None of the values below was calculated or measured; each is a machine-learned estimate of what the named method would yield. Some random noise has been added.

The ML-predicted r2SCAN+rVV10 number for the relaxed separation energy per unit area of the Rh(111)/Li2O(111) (antifluorite structure) stack with O at an areal density of 6.2 nm^-2 between the layers (remark: this method failed a lab check: a work of adhesion's change between two substrates) is 0.8 J/m2.
Using ML-predicted r2SCAN, we find that the interfacial work of separation (both surfaces relaxed, impurity retained by the one that binds it more strongly) for a layer of Ta(110) on a substrate of Mn5Si3-type Ti5Si3(10-10) with 2/3 ML of Ti sandwiched between them (remark: not checked against measurements) is about 3.7 J/m2.
Density functional theory with ML-predicted r2SCAN puts the relaxed work of separation (cost per unit area of detaching the film, with the impurity on the more favourable face) for Ti-ended aluminium diboride-type TiB2(0001) coated with Mo(110), with 2.4 atoms/nm² of Si at the boundary (remark: not checked against measurements) at about 4.3 J/m2.
The relaxed work of separation (impurity left on the energetically preferred surface) obtained with ML-predicted r2SCAN+rVV10 for a film of Au(111) on NbSi2(11-21) (C40 structure) with F at 0.31 monolayer coverage at the interface (remark: this method has passed no lab check, and failed one on pairs that react) is 1.6 J/m².
According to ML-predicted r2SCAN, the relaxed separation energy per unit area for baddeleyite-type ZrO2(-111) coated with Pb(111), with 1/4 ML of N at the boundary (remark: not checked against measurements) equals 0.29 J/m2.
The table lists the ML-predicted r2SCAN work of separation (relaxed separated slabs minus the joined interface, per unit area, with the impurity on its preferred side) for an interface holding Zr at a dose of 1.3e15 cm^-2 between Au(111) and VSi2(0001) (C40 structure) (remark: not checked against measurements) as 3.3 J/m2.
If ML-predicted r2SCAN is used for Ag(111) deposited over 2/3 ML of F on tetragonal zirconia-type HfO2(101) (remark: not checked against measurements), the resulting relaxed interfacial work of separation is 1.1 J/m².
As for W(110) in contact with SiO2(111) (α-cristobalite structure) across an interface containing a sheet density of 5.7e14 P atoms per cm² (remark: not checked against measurements), the interfacial work of separation (both surfaces relaxed, impurity retained by the one that binds it more strongly) with ML-predicted r2SCAN comes out at about 0.33 J/m2.
System: the Rh(111)/Hf-ended SrHfO3(101) (orthorhombic perovskite structure) stack with 3.8 P atoms per square nanometre between the layers (remark: this method failed a lab check: a work of adhesion's change between two substrates); functional: ML-predicted r2SCAN+rVV10; relaxed separation work: 1.04 J/m².
Within the ML-predicted r2SCAN approximation, the relaxed interfacial work of separation for an overlayer of TiAl(101) on TaN-ended ε-Fe2N-type Ta2N(11-21) with an amount of O equivalent to 1/3 ML at the buried interface (remark: not checked against measurements) takes the value 2.1 J/m2.
